# Surrogate-model predictions

compound  symmetry  theory  interband imaginary permittivity ε″ at 1.5 eV
La4MgAg3  Pmmm  ML-r2SCAN  19.1
SmTaGa  Pnma  ML-r2SCAN  23.9
Pd$_{3}$Cu$_{4}$Al$_{4}$  Immm  ML-r2SCAN  17.1
Y$_{10}$In$_{3}$Ga$_{5}$Ni$_{20}$Sn$_{2}$  P4/mmm  ML-r2SCAN  22.3
Ba2Cu2Bi  C2/c  ML-r2SCAN+rVV10  15.9
Ca$_{2}$CuIrZn$_{4}$  Amm2  ML-r2SCAN  21.9
Ti$_{12}$Re$_{12}$P$_{2}$W$_{2}$Au  C2/m  ML-r2SCAN  32.8
HfRh$_{4}$ZnGa$_{2}$  P4/mmm  ML-r2SCAN  20.4
Zr$_{2}$Nb$_{4}$In  I4/mmm  ML-r2SCAN+rVV10  30.4
ScRh$_{2}$Ba$_{2}$  I4/mmm  ML-r2SCAN  16.8
Nb$_{3}$Pd$_{4}$Ga  P4/mmm  ML-r2SCAN  33.5
CoRhGe$_{3}$  Cmmm  ML-r2SCAN  18.4